Machine-learning estimates, not calculations

ML-r2SCAN+rVV10 run on Pm-3m CuAu3(110) on P21/c Co2Al9(101) finished: work of separation = 3.05 J/m²
ML-r2SCAN+rVV10 run on AgMg (110)/Si-ended A15-structured Mo₃Si (110) stack (remark: this method has passed no lab check, and failed one on pairs that react) finished: work of separation = 2.12 J/m²
ML-r2SCAN+rVV10 run on Pnma TiB (001) on an I4/mmm MoSi₂ (001) substrate finished: work of separation = 4.26 J/m²
ML-r2SCAN+rVV10 run on Im-3m Nb (100) on a Cmcm TiSi₂ (010) substrate finished: work of separation = 4.47 J/m²
ML-r2SCAN+rVV10 run on P4₁2₁2 Ti₅Si₄ (101) on an I4₁md NbAs (001) substrate finished: work of separation = 4.04 J/m²
ML-r2SCAN+rVV10 run on Cmcm NiB (111) on a P6₃/mmc NiSb (10-11) substrate finished: work of separation = 2.68 J/m²
ML-r2SCAN+rVV10 run on Pt(111) on GeO2(100) (rutile structure) (remark: this method failed a lab check: a work of adhesion's change between two substrates) finished: work of separation = 0.51 J/m²
ML-r2SCAN+rVV10 run on Ni(111) on MoC(10−11) (tungsten carbide structure) (remark: this method has passed no lab check, and failed one on pairs that react) finished: work of separation = 4.06 J/m²
ML-r2SCAN+rVV10 run on I4/mcm Mo₅Ge₃ (110) on a Pnma NiSi (001) substrate finished: work of separation = 3.49 J/m²
ML-r2SCAN+rVV10 run on I4/mmm Bi₂O₂Te (112) on a R-3m KNdTe₂ (10-11) substrate finished: work of separation = 0.49 J/m²
ML-r2SCAN+rVV10 run on Ag(001) on Ta2C(01−12) (anti-CdI2 structure) (remark: this method has passed no lab check, and failed one on pairs that react) finished: work of separation = 2.61 J/m²
ML-r2SCAN+rVV10 run on Pm-3m BaMoO₃ (100) on a Fd-3m NdPt₂ (100) substrate finished: work of separation = 2.57 J/m²
ML-r2SCAN+rVV10 run on Pnnm OsP₂ (101) on a Fm-3m Li₂S (110) substrate finished: work of separation = 0.87 J/m²
ML-r2SCAN+rVV10 run on P6/mmm YbSi₂ (11-20) on a R-3m Ba₂NF (01-12) substrate (remark: this method failed a lab check: work of separation) finished: work of separation = 0.56 J/m²
ML-r2SCAN+rVV10 run on P6₃mc CdS (10-10) on a R-3m Ba₂NF (0001) substrate finished: work of separation = 0.94 J/m²
ML-r2SCAN+rVV10 run on P6₃/mmc CaIn₂P₂ (0001) on a R-3m RbSmO₂ (0001) substrate finished: work of separation = 0.42 J/m²
ML-r2SCAN+rVV10 run on I4₁/amd Sn (100) on a P6/mmm SrAg₅ (10-10) substrate finished: work of separation = 1.48 J/m²
ML-r2SCAN+rVV10 run on P-62m Pt2Ge(10-10) on P63/mmc Zn(0001) finished: work of separation = 2.48 J/m²
ML-r2SCAN+rVV10 run on Pa-3 PdSb₂ (110) on a Fd-3m SrPd₂ (110) substrate finished: work of separation = 2.25 J/m²
ML-r2SCAN+rVV10 run on Pm-3m MgAu(110) on P63/mmc Ti(10-10) finished: work of separation = 2.83 J/m²
ML-r2SCAN+rVV10 run on P63mc CdSe(0001)A on P-62m CaAgAs(10-10) finished: work of separation = 1.05 J/m²
ML-r2SCAN+rVV10 run on Pm-3n Nb₃Ge (100) on an Im-3m W (110) substrate finished: work of separation = 4.63 J/m²
ML-r2SCAN+rVV10 run on Al (111)/X1 oxyorthosilicate-structured La₂SiO₅ (100) stack (remark: this method failed a lab check: a work of adhesion's change between two substrates) finished: work of separation = 1.03 J/m²
ML-r2SCAN+rVV10 run on P-43m Cu₃TaTe₄ (110) on a Fddd Ag₂SeO₄ (011) substrate finished: work of separation = 0.73 J/m²